Estimates, from a fitted model

# ML-estimated enthalpy of formation from the elements [eV atom⁻¹]; ML-estimated mean atomic volume [Å³]; ML-estimated elastic modulus E [GPa]; ML-estimated Debye characteristic temperature [K]
AlTbV₂, -0.21 18.18 110 306
Cr₃Pd, 0.03 13.00 200 397
KS₄Tc, -0.72 25.3 22 194
Cl₄HgNa₂, -1.5 25.3 21 167
O₄Sm₃, -3.8 15.19 150 364
GdPd₂, -0.9 18.41 120 233
Ta₀.₀₁₀₇Nb₁.₀₅₉₃S₂, -1.2 19.39 80 300
Li₇O (P6̄m2), -0.65 16.29 21 446
NaReSe₄, -0.48 25.3 24 152
BaSb2F12, -2.8 15.03 37 233
CaH4I2O2, -1.3 18.04 23 187
Ag₂Cl₄Pb, -0.9 24.7 19 126
LiNO₂, -1.0 11.09 38 359
Au₄Li₁₃, -0.33 15.66 34 226
O₁₁Ta₂Te₃, -2.0 15.50 70 257
B₆Ge (Pm3̄m), 0.32 10.13 120 567
B₄W₃, -0.40 9.72 564 602
MgTeH2O5 (C2/c), -1.6 9.88 120 487
AgBr₃Rb₂, -1.5 35.0 19 136
NO₃Rb₃S, -1.6 20.6 27 207
As₄F₁₃Na (I4/m), -2.3 15.44 24 230
Cd₃Cl₁₈La₂Rb₆, -2.1 30.5 26 181
F₆MnMo, -2.8 14.37 39 286
BF₁₂LiTi₂, -3.4 13.09 39 329
In₂Y, -0.56 25.2 80 230
GaNaO₈Rh₄ (F4̄3m), -1.3 11.04 140 400
Cd₃ErSb₃, -0.38 28.9 58 190
Fe₂.₂Ga₀.₈O₄, -1.8 10.48 170 521
KSr3Hf3H2N7, -1.3 14.85 150 373
BaClF₃Ni, -2.9 16.64 64 291
Br₆InSb, -0.8 33.3 18 128
Lu₂O₇Pd₂, -2.1 11.30 240 420